Predictions of a model fitted to DFT (not first-principles results)

Compound; Symmetry; Theory; Spin polarization ratio at the Fermi energy (absolute value) [%]
CaNi₂Bi intermetallic; P-3; ML-r2SCAN+rVV10; 7